Rough figures, taken from calculations and perturbed at random

approximate HSE06 run on 4H-SiC, 1NN complex of the Cl_C substitutional defect with an extra N atom between lattice sites finished: 0/-1 ionization level above the VBM = 2.64 eV
approximate HSE06 run on tetragonal SnO, Na replacing a Sn atom beside F at an O site finished: binding energy (positive if they attract) (between neutral defects) = 1.11 eV
approximate HSE06 run on monoclinic HfO2, S-on-O substitution adjacent to Ca at a site normally held by Hf (remark: the host may rearrange around Ca_Hf–S_O(+6); Ca_Hf–S_O(+6) may not be converged; Ca_Hf–S_O(+4) may not be converged) finished: thermodynamic charge transition level (+6/+4) from the valence band = 0.36 eV
approximate HSE06 run on hexagonal La2O3, interstitial O paired with interstitial O finished: charge-conserving binding energy for O_i(0) + O_i(0) → O_i–O_i(0) = -0.94 eV
approximate HSE06 run on diamond, Mg replacing a C atom finished: position of the +1/0 level above the VBM = 1.34 eV
approximate HSE06 run on beta-Ga2O3 (space group C2/m), nearest-neighbour pair of the Fe-on-Ga substitution and one Ca atom in place of a host Ga atom finished: binding energy of the -1 complex = -0.06 eV
approximate HSE06 run on α-quartz SiO2, complex of N at an O site and interstitial Cu finished: association energy for N_O(-1) + Cu_i(+1) → N_O–Cu_i(0) = 2.64 eV
approximate HSE06 run on InGaZnO4 (space group P2/m), single O interstitial and an interstitial H atom on neighbouring sites, an ordered alloy finished: +2/+1 thermodynamic level below the CBM = 2.62 eV
approximate r2SCAN run on GaP (space group F-43m), Au migration by the interstitial mechanism, zinc-blende, charge -1 finished: hopping barrier for long-range diffusion (in all three dimensions) = 1.08 eV
approximate HSE06 run on silicon, In at a site normally held by Si as a nearest neighbour of an interstitial Cu atom (remark: at or just beyond a band edge in HSE06) finished: transition level above valence band (+1/0) = 0.26 eV
approximate HSE06 run on bixbyite Sc2O3, N on O's site next to a vacancy of Sc finished: transition level above valence band (+2/+1) = 2.23 eV
approximate HSE06 run on α-Al2O3 (space group R-3c), substitutional Mg on the Al site adjacent to substitutional Hf on the Al site finished: binding energy for all-neutral constituents = 7.08 eV
approximate HSE06 run on BeO, interstitial Sb atoms in the -1 charge state, wurtzite finished: migration enthalpy (within the (0 0 1) plane) = 0.93 eV
approximate HSE06 run on monoclinic ZrO2 (space group P21/c), Nb substituting for Zr beside Ge substituting for Zr finished: association energy for Ge_Zr(-2) + Nb_Zr(+1) → Ge_Zr–Nb_Zr(-1) = 0.44 eV
approximate HSE06 run on zinc-blende SiGe, B on Ge's site next to Ga on Si's site, an ordered alloy finished: binding energy (positive if they attract) (between neutral defects) = -0.4 eV
approximate HSE06 run on β-Si3N4, first-neighbour pair formed by substitutional B on the Si site and Ti at a site normally held by Si finished: pair binding energy at total charge -2 = -0.24 eV
approximate r2SCAN run on HfZrO4, La_int with charge +3, ordered ferroelectric (remark: r2SCAN's barrier changed by -0.43 eV from the smaller supercell to the larger, so it may not be converged in the cell's size; In r2SCAN a form with the displaced host atom further from the guest, or the host further rearranged, lies up to 0.4 eV below the lowest compact form; The r2SCAN search in 96 sites also met a path whose top is at only about 2.9 eV; The lowest form's or the saddle's largest moves, in the smaller cell and then in HSE06, add up to over 0.8 Å, so HSE06's value is less sure) finished: rate-limiting migration barrier (along [0 0 1]) = 3.07 eV
approximate r2SCAN run on cubic BN, Sn_B + V_B complex in the -2 charge state finished: hopping barrier for long-range diffusion (in all three dimensions) = 4.09 eV
approximate HSE06 run on AlAs, Pd on interstitial sites, q = 0, zinc-blende (remark: The lowest form's or the saddle's largest moves, in the smaller cell and then in HSE06, add up to over 0.8 Å, so HSE06's value is less sure) finished: migration barrier (in all three dimensions) = 0.4 eV
approximate HSE06 run on bixbyite Y2O3, Ni on interstitial sites with charge 0 finished: diffusion barrier (in all three dimensions) = 1.92 eV
approximate r2SCAN run on MoS2, Co_i with charge 0, bulk 2H, unpaired electrons: 1 finished: migration energy (within the (0 0 1) plane) = 1.24 eV
approximate r2SCAN run on W (space group Im-3m), diffusing N interstitials, bcc finished: hopping barrier for long-range diffusion (in all three dimensions) = 0.44 eV
approximate HSE06 run on CaF2 (space group Fm-3m), complex of La substituting for Ca and a vacancy on the Ca site (remark: at or just beyond a band edge in HSE06) finished: position of the -1/-2 level above the VBM = 9.82 eV
approximate HSE06 run on bixbyite In2O3, Zr on In's site next to a vacancy of In (remark: the host may rearrange around Zr_In–v_In(+1)) finished: binding energy (positive if they attract) (Zr_In(+1) + v_In(0) → Zr_In–v_In(+1)) = 0.54 eV
approximate HSE06 run on hafnon, HfSiO4, phosphorus in place of one silicon atom next to an extra, interstitial hydrogen atom finished: charge transition level (+2/0) below the conduction band minimum = 2.74 eV
approximate r2SCAN run on YF3 (space group Pnma), migration of interstitial Zn, orthorhombic, charge +2 finished: hopping barrier for long-range diffusion (along [0 1 0]) = 1.03 eV
approximate HSE06 run on wurtzite AlN, complex of beryllium replacing an aluminum atom and calcium replacing an aluminum atom finished: E(0/-1) − E_VBM = 1.15 eV
approximate HSE06 run on zinc-blende GaAs, Cu_Ga-N_As pair finished: binding energy (positive if they attract) (Fermi level at the valence band's top) = 0.1 eV
approximate HSE06 run on germanium, N_Ge-Si_Ge complex finished: neutral complex dissociation energy = 0.85 eV
approximate HSE06 run on wurtzite GaN (space group P63mc), complex of Ca in place of one Ga atom and P replacing a N atom (remark: Ca_Ga–P_N can rearrange into a lower defect) finished: depth of the +1/0 level below the CBM = 2.26 eV
approximate HSE06 run on rhombohedral LaAlO3, F_O-N_O pair finished: binding energy (positive if they attract) (Fermi level at mid-gap) = 0.26 eV
approximate HSE06 run on GeO2 (space group P42/mnm), interstitially diffusing F in charge state +1, rutile finished: long-range migration barrier (along [1 -1 0]) = 1.72 eV